Surrogate-model predictions

[estimated r²SCAN+rVV10] P6222 NbSi2(0001) on Fm-3m Ag(110): work of interfacial separation = 2.42 J/m2
[estimated r²SCAN+rVV10] hexagonal GaN (0001)A/RbLaO₂ (0001) stack: work of interfacial separation = 0.56 J/m2
[estimated r²SCAN+rVV10] F-43m ScNiSb(110) on I4/mmm CsAuCl3(112): work of interfacial separation = 1.83 J/m2
[estimated r²SCAN+rVV10] Pm-3m TbZn(110) on P-62m TaN(11-20): work of interfacial separation = 2.91 J/m2
[estimated r²SCAN+rVV10] Pm-3m NiAl(110) on R-3m CaCN2(11-20) (remark: this method failed a lab check: work of separation): work of interfacial separation = 0.67 J/m2
[estimated r²SCAN+rVV10] P3121 BaZnO2(01-12) on R-3m CuRhO2(01-12): work of interfacial separation = 1.8 J/m2
[estimated r²SCAN+rVV10] Pb (111)/CuAl₂ (101) stack: work of interfacial separation = 1.4 J/m2
[estimated r²SCAN+rVV10] MoSi₂ (001)/CoSi₂ (110) stack: work of interfacial separation = 3.02 J/m2
[estimated r²SCAN+rVV10] trigonal SiO₂ (101̄0)/AgScO₂ (112̄0) stack: work of interfacial separation = 2.67 J/m2
[estimated r²SCAN+rVV10] tetragonal HfO₂ (001)/CaH₂ (001) stack: work of interfacial separation = 1.02 J/m2
[estimated r²SCAN+rVV10] Al₃Sc (111) on ζ-Fe2N-structured Mo₂C (101) (remark: this method has passed no lab check, and failed one on pairs that react): work of separation (WoS) = 3.45 J/m2
[estimated r²SCAN+rVV10] Pt₃Si (101̄)/SrTiN₂ (001) stack (remark: this method failed a lab check: work of separation): work of interfacial separation = 1.9 J/m2
[estimated r²SCAN+rVV10] ScAlN₂ (100) [wurtzite (11-20)]/BaCu₂O₂ (100) stack: work of interfacial separation = 2.24 J/m2
[estimated r²SCAN+rVV10] Nb₃B₂ (110)/LaSn₃ (100) stack: work of interfacial separation = 3.13 J/m2
[estimated r²SCAN+rVV10] cubic CuI (111)B/CaZn₂As₂ (0001) stack: work of interfacial separation = 0.53 J/m2
[estimated r²SCAN+rVV10] Ca (001) on rock salt-structured HfC (110) (remark: this method has passed no lab check, and failed one on pairs that react): work of separation (WoS) = 2.72 J/m2
[estimated r²SCAN+rVV10] hexagonal C (0001)/As₂Se₃ (010) stack (remark: this method failed a lab check: work of separation): work of interfacial separation = 0.25 J/m2
[estimated r²SCAN+rVV10] RuGe (110)/SrF₂ (110) stack: work of interfacial separation = 0.4 J/m2
[estimated r²SCAN+rVV10] W₂C (010)/NdCd (111) stack: work of interfacial separation = 3.71 J/m2
[estimated r²SCAN+rVV10] Pm-3m LiTl(100) on Fm-3m K2SnCl6(100) (remark: this method failed a lab check: work of separation): work of interfacial separation = 1.31 J/m2
[estimated r²SCAN+rVV10] Ca (001) on SiO₂ (101) (α-cristobalite type) (remark: this method failed a lab check: a work of adhesion's change between two substrates): work of separation (WoS) = 0.56 J/m2
[estimated r²SCAN+rVV10] InBi (001)/Mo₃Al₂C (100) stack: work of interfacial separation = 1.85 J/m2
[estimated r²SCAN+rVV10] I4/mcm Ta2Ni(101) on P-31c Ti6O(10-10): work of interfacial separation = 4.7 J/m2
[estimated r²SCAN+rVV10] TiO₂ (110) [P4₂/mnm]/OsAs₂ (101) stack: work of interfacial separation = 1.05 J/m2
[estimated r²SCAN+rVV10] Li (111)/RbH (110) stack (remark: this method failed a lab check: work of separation): work of interfacial separation = 0.61 J/m2
[estimated r²SCAN+rVV10] Sr (111) on wolframite-structured InTaO₄ (010) (remark: this method failed a lab check: a work of adhesion's change between two substrates): work of separation (WoS) = 2.37 J/m2
[estimated r²SCAN+rVV10] Ta (110)/cubic CuI (110) stack (remark: this method failed a lab check: work of separation): work of interfacial separation = 1.99 J/m2
[estimated r²SCAN+rVV10] ScGe (111)/TiO₂ (110) [P4₂/mnm] stack (remark: this method failed a lab check: work of separation): work of interfacial separation = 1.38 J/m2
[estimated r²SCAN+rVV10] P63/mmc Zr(10-10) on Im-3m Ta(100): work of interfacial separation = 4.21 J/m2
[estimated r²SCAN+rVV10] Ta₃Al₂C (100)/IrF₃ (101̄1) stack (remark: this method failed a lab check: work of separation): work of interfacial separation = 4.19 J/m2
[estimated r²SCAN+rVV10] ThTe (110)/Bi₂MgO₆ (110) stack (remark: this method failed a lab check: work of separation): work of interfacial separation = 7.13 J/m2
[estimated r²SCAN+rVV10] Nb₃Ge (100)/Cu₂ZnSnSe₄ (100) stack (remark: this method failed a lab check: work of separation): work of interfacial separation = 2.95 J/m2